# Learned estimates of DFT results for known or invented materials (not calculations)

Q: What does ML-HSE06 + spin-orbit coupling give for a MgS/GaAsP (P fraction 0.6875) heterostructure (substrate: InP(110)) (remark: this method failed a lab check)?
A: The VBO (first layer − the second layer) is -2.18 eV.

Q: What does ML-HSE06 + spin-orbit coupling give for Al0.75Ga0.25As0.3125P0.6875/Ge on In0.125Ga0.875As(001) (remark: this method failed a lab check)?
A: The VBO (first layer − the second layer) is -1.20 eV.

Task: estimate the ML-HSE06 + spin-orbit coupling result for an In0.0625Al0.6875Ga0.25As/InP heterostructure (substrate: GaAs(001)) (remark: this method failed a lab check).
Answer: VBO (first layer − the second layer) -0.04 eV

Task: estimate the ML-HSE06 + spin-orbit coupling result for In0.0625Al0.625Ga0.3125N/InN on GaN(0001) (remark: this method failed a lab check).
Answer: VBO (first layer − the second layer) -1.13 eV